Estimates, from a fitted model

ML-estimated melting point [K]:
BeLi₂Br₄ is 630
SbBr5 is 320
SnCu₂ is 960
CuGeTe is 820
FeSb₂Se₄ is 880
HfCs₂Br₆ is 1100
Tl₁₀Si₁₈Se₄ClO₆F₃ is 970
I3N is 310
CuI2 is 650
Pd₇Rb₂ is 1300
F₄NaTm is 1200
Tl₉Ru₈Nd₂₆ is 1100
Mo₃In₄O₁₂ is 1600
SeF₄ is 250
MnNb₂ is 2000
Yb2GeS4 (P21/m) is 1500
EuBr₃ is 880
Sn₄Rb₂KCl₁₁ is 550
TbSb₃ (Pm-3m, #221) is 1300
Y₂NI₃ is 1300
NaTmPbSe₃ is 1300
PtC is 1500
PrK₂Cl₅ is 920
TmP is 2900